# Predictions of a model fitted to DFT for known or invented materials (not calculations)

The (11-2) surface plane of CuFeO2 (space group P21/m) was studied in ML-r²SCAN+rVV10, where its predicted gap at face equals 0.8 eV.
Ca5Si2Y5Zn12 (space group Fmm2) was studied in ML-r2SCAN, where its Debye temperature equals 321 K.
Within ML-r²SCAN+rVV10, CsKS (space group P4/nmm) is found to have a distance to the next valence band of 0.00 eV.
a GaAs0.4375P0.5625/Hg0.1875Zn0.8125S heterostructure, (001) orientation, at the in-plane lattice constant of AlP was studied in ML-HSE06 + spin-orbit coupling, where its predicted second layer's gap equals 2.6 eV.